Surrogate-model predictions for known or invented materials (not calculations)

With ML-r2SCAN shifted to the HSE06 gap, we obtain for triclinic Pb12O17 (P1) a refractive index at 589 nm of 2.64.
With ML-r2SCAN+U shifted to the HSE06 gap, we obtain for monoclinic Cs2SrMn3F12 (C2/m) a refractive index at 589 nm of 1.63.